None of the values below was calculated or measured; each is a machine-learned estimate of what the named method would yield. Some random noise has been added.

The estimated DFT-HSE06 result for the binding energy (cost of moving the two defects far apart, all species neutral) of niobium occupying one Mo site next to silicon occupying one Se site in molybdenum diselenide monolayer is 0.5 eV.
This section concerns interstitial B next to interstitial Mo in zinc-blende GaSb (F-43m), whose Eb (neutral defects, energy released on pairing) in estimated DFT-HSE06 is 2.2 eV.
We report the estimated DFT-HSE06 binding energy E$_b$ (neutral pair from neutral constituents, > 0 is attractive) for a vacancy of O next to interstitial vanadium in ZrSiO4 (I41/amd) as about 2.9 eV.
Estimated DFT-HSE06 binding energy (positive if they attract) (between neutral defects) for a Sc_i-Ru_Ga pair in GaSb-I: about 1.4 eV.
Estimated DFT-HSE06 | the first-neighbour pair formed by one vanadium atom adsorbed on the sheet and zirconium on the Mo sublattice in molybdenum disulfide monolayer | neutral complex binding energy | 1.6 eV
Estimated DFT-HSE06 | a hafnium interstitial defect adjacent to tellurium substituting for carbon (Hf<sub>i</sub>–Te<sub>C</sub>) in 3C-SiC | binding energy (neutral pair from neutral constituents, energy released on pairing) | about -0.5 eV
If you need the binding energy (positive if they attract) (between neutral defects) for a complex of an interstitial Li atom and Se-site As (Liᵢ–As_Se) in 2H-tungsten diselenide (No. 194), estimated DFT-HSE06 gives 1.80 eV.
The neutral binding energy (referenced to the two isolated neutral defects, positive if pairing is favoured) that estimated DFT-HSE06 assigns to carbon at a site normally held by Mo next to a single tungsten adatom in molybdenum diselenide monolayer is 5.41 eV.
As for a complex of a Cl-on-O substitution and interstitial Hf in A-La2O3, the pairing energy (neutral defects, isolated defects minus complex) with estimated DFT-HSE06 comes out at -0.3 eV.
Next is the Li-Li pair (Liᵢ–Li_{Sn}) in tetragonal tin(II) oxide, where estimated DFT-HSE06 puts the pairing energy (neutral pair from neutral constituents, > 0 is attractive) at 1.0 eV.
Result for the Sb(Sr)-V(Ti) complex in antiferrodistortive strontium titanium oxide, estimated DFT-HSE06 level, binding energy (positive if they attract) (between neutral defects): 4.7 eV.
